Surrogate-model predictions

When the Y_Mg-Co_i complex in rock-salt MgO is calculated with ML-estimated HSE06, the binding energy of the complex formed via Y_Mg(+1) + Co_i(+3) → Y_Mg–Co_i(+4) is -1.47 eV. When P replacing a Si atom paired with a Li_i interstitial in α-quartz SiO2 is calculated with ML-estimated HSE06, the binding energy (positive if they attract) (P_Si(-1) + Li_i(-1) → P_Si–Li_i(-2)) is 0.44 eV. We ran surrogate HSE06 on Ti occupying one Si site and a single C interstitial side by side in 4H-SiC in P63mc and found that its pair binding energy for a Fermi level at the valence band's top is 0.91 eV. When a tungsten atom occupying a gallium site beside germanium replacing a gallium atom in β-Ga2O3 is calculated with ML-HSE06, the binding energy (positive if they attract) (Ge_Ga(+1) + W_Ga(+2) → Ge_Ga–W_Ga(+3)) is -0.7 eV. We ran ML-HSE06 on C on B's site next to Cd on B's site in cubic BAs and found that its binding energy of the pair in charge state 0 is 0.88 eV. When N at an interstitial site with Be occupying one Al site as its nearest neighbour in α-Al2O3 is calculated with surrogate HSE06, the reaction energy gain for Be_Al(-1) + N_i(+2) → Be_Al–N_i(+1) is 2.17 eV. We ran ML-predicted HSE06 on Au in place of one Si atom beside an Ag_Si substitution in silicon and found that its fixed-charge binding energy (q = +1) is 1.63 eV. We ran surrogate HSE06 on Hf on the Zr site beside Cl in place of one O atom in monoclinic ZrO2 and found that its binding energy of the -1 complex is 0.16 eV. We ran ML-predicted HSE06 on a complex of Ge at a site normally held by Al and the W-on-Al substitution at nearest-neighbour separation in wurtzite AlN and found that its binding energy (positive if they attract) (Ge_Al(+1) + W_Al(+3) → Ge_Al–W_Al(+4)) is -1.68 eV. We ran ML-HSE06 on Al substituting for Mo paired with As replacing a S atom in molybdenite (MoS2) in P63/mmc and found that its fixed-charge binding energy (q = -2) is 0.04 eV. We ran ML-estimated HSE06 on Mo on In's site next to a vacancy of Ga in CuAu-I ordered InGaAs2 in P-4m2 (an ordered alloy) and found that its binding energy (positive if they attract) (Mo_In(+1) + v_Ga(-1) → Mo_In–v_Ga(0)) is 0.39 eV. When Al on Si's site next to Sr on Si's site in Si2N2O in Cmc21 is calculated with estimated HSE06, the binding energy (positive if they attract) (Al_Si(-1) + Sr_Si(-1) → Al_Si–Sr_Si(-2)) is -0.26 eV. We ran ML-predicted HSE06 on the B_Hf substitutional defect as a nearest neighbour of Ta substituting for Hf in monoclinic HfO2 and found that its pair binding energy at total charge -3 is 0.22 eV. We ran ML-predicted HSE06 on Cl on the O sublattice next to Cu substituting for La in rhombohedral LaAlO3 and found that its binding energy when E_F lies at mid-gap is 1.42 eV. We ran surrogate HSE06 on a complex of palladium substituting for germanium and the germanium vacancy in diamond-cubic Ge in Fd-3m and found that its binding energy in the neutral charge state is 1.5 eV. When one W atom in place of a host Zr atom with La occupying one Hf site as its nearest neighbour in Hf0.5Zr0.5O2 in hafnia's polar orthorhombic form, with Hf and Zr in alternate (001) planes is calculated with estimated HSE06, the binding energy associated with La_Hf(-1) + W_Zr(-1) → La_Hf–W_Zr(-2) is 0.07 eV. We ran estimated HSE06 on Be at a site normally held by Ga next to a single Se atom replacing P in zinc-blende GaP and found that its complex binding energy, Be_Ga(-1) + Se_P(+1) → Be_Ga–Se_P(0) is 0.61 eV. When the first-neighbour pair formed by a single C atom replacing Zn and the Cr_i defect in zinc-blende ZnS in F-43m is calculated with ML-estimated HSE06, the charge-conserving binding energy for C_Zn(0) + Cr_i(+1) → C_Zn–Cr_i(+1) is 1.5 eV. We ran estimated HSE06 on a complex of P substituting for Ge and a Ti_Ge substitution in quartz-type GeO2 and found that its fixed-charge binding energy for P_Ge(-1) + Ti_Ge(0) → P_Ge–Ti_Ge(-1) is 0.81 eV. We ran ML-estimated HSE06 on C on B's site next to F on N's site in cubic BN and found that its binding energy (Fermi level at mid-gap) is 0.09 eV. We ran surrogate HSE06 on one I atom in place of a host As atom in the first coordination shell of the Cl_As substitutional defect in ZB GaAs and found that its energy lowering upon pairing, Cl_As(0) + I_As(+2) → Cl_As–I_As(+2) is 0.46 eV. When the Bi_C-Ge_C complex in diamond is calculated with ML-predicted HSE06, the binding energy associated with Bi_C(+1) + Ge_C(0) + h⁺ → Bi_C–Ge_C(+2) is -1.9 eV. When the Al_Ti-Se_O pair in tetragonal SrTiO3 in I4/mcm is calculated with ML-predicted HSE06, the binding energy when E_F lies at the host's own trapped hole's level is 1.14 eV. When La substituting for Zn paired with a single Ti atom replacing Zn at nearest-neighbour distance in crystalline InGaZnO4, with Ga and Zn ordered in rows is calculated with ML-HSE06, the reaction energy gain for La_Zn(+1) + Ti_Zn(+2) → La_Zn–Ti_Zn(+3) is -0.43 eV.